Machine-learning estimates, not calculations

- V<sub>3</sub>Sb(100) covered by Zr<sub>9</sub>S<sub>2</sub>(001): estimated r²SCAN+rVV10 W<sub>sep</sub> 3.77 J/m²
- GdNbO<sub>4</sub>(110) covered by monoclinic BiVO<sub>4</sub>(110): estimated r²SCAN+rVV10 W<sub>sep</sub> 1.41 J/m²
- NdPt<sub>2</sub>(111) covered by ZrIr<sub>3</sub>(111): estimated r²SCAN+rVV10 W<sub>sep</sub> 4.07 J/m²
- Ca(110) covered by Nb<sub>2</sub>Se(100): estimated r²SCAN+rVV10 W<sub>sep</sub> 1.36 J/m²
- Cu(111) on PdSi(111) (MnP structure): estimated r²SCAN+rVV10 (remark: this method has passed no lab check, and failed one on pairs that react) W<sub>sep</sub> 2.66 J/m²
- Bi<sub>2</sub>MgO<sub>6</sub>(110) covered by orthorhombic BaTiO<sub>3</sub>(010): estimated r²SCAN+rVV10 W<sub>sep</sub> 1.63 J/m²
- Fm-3m Al(100) on Pnma PdSi(101): estimated r²SCAN+rVV10 W<sub>sep</sub> 2.32 J/m²
- Ni<sub>2</sub>Si(101) covered by SmRh(111): estimated r²SCAN+rVV10 W<sub>sep</sub> 3.51 J/m²
- NdOBr(001) covered by Th(100): estimated r²SCAN+rVV10 (remark: this method failed a lab check: work of separation) W<sub>sep</sub> 0.55 J/m²
- hexagonal BN(0001) covered by V<sub>6</sub>Si<sub>5</sub>(110): estimated r²SCAN+rVV10 (remark: this method failed a lab check: work of separation) W<sub>sep</sub> 0.34 J/m²
- P4/mmm MnIr(112) on Cmcm VB(111): estimated r²SCAN+rVV10 W<sub>sep</sub> 4.52 J/m²
- Fm-3m PtIn2(110) on P63/mmc BN(0001): estimated r²SCAN+rVV10 (remark: this method failed a lab check: work of separation) W<sub>sep</sub> 0.34 J/m²
- AgMg(110) on top of TaC(001): estimated r²SCAN+rVV10 (remark: this method has passed no lab check, and failed one on pairs that react) W<sub>sep</sub> 1.57 J/m²
- YH<sub>2</sub>(110) covered by ZrMo<sub>2</sub>(110): estimated r²SCAN+rVV10 W<sub>sep</sub> 2.72 J/m²
- Ca<sub>2</sub>AsI(0001) covered by Pd<sub>13</sub>Te<sub>3</sub>(111): estimated r²SCAN+rVV10 (remark: this method failed a lab check: work of separation) W<sub>sep</sub> 0.79 J/m²
- Sb<sub>2</sub>S<sub>3</sub>(100) covered by Si<sub>3</sub>Ge(112) [diamond structure (110)]: estimated r²SCAN+rVV10 W<sub>sep</sub> 1.21 J/m²
- ScPt<sub>3</sub>(100) covered by Y<sub>2</sub>C<sub>3</sub>(100): estimated r²SCAN+rVV10 W<sub>sep</sub> 3.24 J/m²
- P-6m2 WN(10-12) on P63/mmc Zr2InN(0001): estimated r²SCAN+rVV10 W<sub>sep</sub> 4.47 J/m²
- I4/mcm CuAl2(101) on I-42d CuAlS2(101): estimated r²SCAN+rVV10 (remark: this method failed a lab check: work of separation) W<sub>sep</sub> 1.15 J/m²
- NdS<sub>2</sub>(100) covered by TiGa<sub>3</sub>(112): estimated r²SCAN+rVV10 (remark: this method failed a lab check: work of separation) W<sub>sep</sub> 1.13 J/m²
- Bi<sub>2</sub>Te<sub>3</sub>(0001) covered by Au(100): estimated r²SCAN+rVV10 (remark: this method failed a lab check: work of separation) W<sub>sep</sub> 0.87 J/m²
- Mo<sub>2</sub>C(111) covered by CoPt(100): estimated r²SCAN+rVV10 W<sub>sep</sub> 4.23 J/m²
- Pmmn CuTe(001) on I4/mmm Ba2ZnN2(001): estimated r²SCAN+rVV10 (remark: this method failed a lab check: work of separation) W<sub>sep</sub> 0.74 J/m²
- YNiBi(110) covered by cubic ZrO<sub>2</sub>(110): estimated r²SCAN+rVV10 W<sub>sep</sub> 1.49 J/m²
- YbIn(110) covered by YPt<sub>2</sub>(111): estimated r²SCAN+rVV10 W<sub>sep</sub> 2.91 J/m²
- BaMoO<sub>3</sub>(100) covered by Nb(100): estimated r²SCAN+rVV10 W<sub>sep</sub> 3.57 J/m²
- TmMg(100) covered by YIr<sub>2</sub>(111): estimated r²SCAN+rVV10 W<sub>sep</sub> 3.53 J/m²
- Nb(110) covered by CrSb(10-10): estimated r²SCAN+rVV10 W<sub>sep</sub> 2.87 J/m²
- rhombohedral Sr2NI (0001)/cubic Cs2PtCl6 (111) junction: estimated r²SCAN+rVV10 W<sub>sep</sub> 0.13 J/m²
- CaCrO<sub>4</sub>(110) covered by Ag<sub>2</sub>F(01-11): estimated r²SCAN+rVV10 (remark: this method failed a lab check: work of separation) W<sub>sep</sub> 0.75 J/m²
- P6/mmm SrPd5(0001) on P6/mmm NbB2(0001): estimated r²SCAN+rVV10 W<sub>sep</sub> 5.31 J/m²
- Ca<sub>3</sub>PN(110) covered by HfTe<sub>5</sub>(021): estimated r²SCAN+rVV10 (remark: this method failed a lab check: work of separation) W<sub>sep</sub> 0.82 J/m²